Surrogate-model predictions for known or invented materials.

[ML-r2SCAN+rVV10 with HSE06 band edges] CoSi2(110) contact to SnS monolayer (remark: this method failed a lab check): n-SBH = 1.10 eV
[ML-r2SCANh] cubic Mg2ZrPt (space group F-43m): predicted Eg = 0.93 eV
[ML-DFT-r2SCAN] Ti3TaO6 (space group P21/c): predicted Eg = 0.00 eV
[ML-r2SCAN+U and HSE06] rhombohedral AgMoO2 (space group R-3m): optical dielectric constant = 6.90
[ML-r2SCAN+rVV10] film of Bi(0001) on LaInO3(100) (remark: this method failed a lab check): interfacial work of separation = 0.47 J m-2
[ML-r2SCAN+rVV10] trigonal Pr3PaS2Br10 (space group P-3m1): electron band mass = 30 m_0
[ML-r2SCAN+rVV10] Sb (space group R-3m), dilute Rh solute: heat of solution with respect to the pure elemental solute = 0.23 eV
[ML-r2SCAN with HSE06 band edges] monoclinic Cu2Al2Se3S (space group C2), Pr replacing Cu, growth conditions most conducive to defect formation (remark: further charges may be stable): formation energy ΔEf with the Fermi level at the center of the bandgap = 3.44 eV
[ML-DFT-r2SCAN] TlNiUS3 (space group R-3m): r2SCAN plasma frequency = 1.19 eV
[ML-r2SCAN+rVV10 with HSE06 band edges] film of Ir(001) on BaO-terminated BaZrO3(001): n-SBH = 1.89 eV
[ML-DFT-r2SCAN] a-Zn35.8W5.6Ta1.7O56.9 (remark: a learned potential made the glass): static dielectric constant = 14.6
[ML-r2SCAN+U] triclinic BaPbCr2O5 (space group P-1): predicted Eg = 1.82 eV
[ML-r2SCAN+rVV10] a-SbSeS (atomic ratio Sb:Se:S = 4:82:14) (remark: a learned potential made the glass): Young's modulus of elasticity = 11.7 GPa
[ML-r2SCANh] triclinic Y14Ag2O13F19 (space group P1): total (electronic + ionic) dielectric constant = 14.2
[ML-HSE06 + SOC] In0.4375Al0.5625As0.375Sb0.625/AlxGa1−xSb (x = 0.125) heterostructure, (001) orientation, at the in-plane lattice constant of GaSb (remark: this method failed a lab check): barrier height for holes going from In0.4375Al0.5625As0.375Sb0.625 to Al0.125Ga0.875Sb = -0.36 eV
[ML-r2SCAN+rVV10] amorphous Sn15S85 (remark: a learned potential made the glass): mass density (ρ) = 2.78 g/cc
[ML-DFT-HSE06] trigonal Na2BeSnAs2 (space group P3m1), As self-interstitial (remark: further charges may be stable): acceptor ionization energy (0/-) = 0.27 eV
[ML-DFT-r2SCAN] MoIrMn (space group P63mc): formation enthalpy = -0.19 eV/atom
[ML-r2SCAN+rVV10] a-B30.5Zn5.2Si4.4O59.8 (remark: a learned potential made the glass): mass density (ρ) = 2.31 g/cc
[ML-DFT-r2SCAN] (021) β-FeSO4 surface, from the bulk band edges: E_vac − E_VBM = 6.63 eV
[ML-DFT-r2SCAN] (013) orthorhombic Sr6ScGa9Si4 surface (space group Amm2): WF = 3.44 eV
[ML-HSE06 + SOC] Ge/InxAl1−xP (x = 0.375) heterostructure, (001) orientation, at the in-plane lattice constant of Si0.75Ge0.25 (remark: this method failed a lab check): barrier height for electrons going from Ge to In0.375Al0.625P = -0.17 eV
[ML-r2SCAN+rVV10 with HSE06 band edges] tetragonal YAgSe2 (space group P-42_1m), Ag self-interstitial (remark: further charges may be stable): trap level Et − Ev (+/0) = 1.84 eV
[ML-r2SCAN with HSE06's shift] amorphous Si38Ga9Se53 (remark: a learned potential made the glass; this method failed a lab check): predicted Eg (Tauc) = 1.94 eV
[ML-RPBE] (010) monoclinic Hf3ZrSi4 surface (space group Pm): RPBE-calculated hydrogen adsorption energy ΔE_H* = -0.24 eV
[ML-DFT-r2SCAN] triclinic SrCuO2Cl (space group P-1): electron band mass = 2.9 m_0
[ML-r2SCAN+rVV10] bilayer NbCCl (remark: this method failed a lab check): work of adhesion = 0.259 J m-2
[an ML model of a dielectric-dependent hybrid + SOC] β-Al1.25In0.25Ga0.5O3/β-Al0.75Ga1.25O3 on β-Al1.25Ga0.75O3(010) (remark: this method failed a lab check): barrier height for holes going from β-Al1.25In0.25Ga0.5O3 to β-Al0.75Ga1.25O3 = -0.14 eV
[ML-DFT-r2SCAN] monoclinic La2ScAlO6 (space group P2_1/c): optical dielectric constant calculated with r2SCAN = 4.55
[ML-r2SCAN+rVV10 with HSE06 band edges] orthorhombic YGe(010) on cubic K2S(111) (remark: this method failed a lab check): n-SBH = 0.04 eV
[ML-r2SCAN, quasi-harmonic to first order] tetragonal LiRaO3 (space group I4/mcm): αV/3 at room temperature (r2SCAN) = 25.1 ppm/K
[ML-DFT-HSE06] trigonal TlCrSO6 (space group P312): predicted Eg = 1.61 eV